According to ML-DFT-r2SCAN, SrCo<sub>4</sub>Ba<sub>4</sub> (space group No. 86) has a 11 component of the elastic stiffness tensor in Voigt notation of 38 GPa.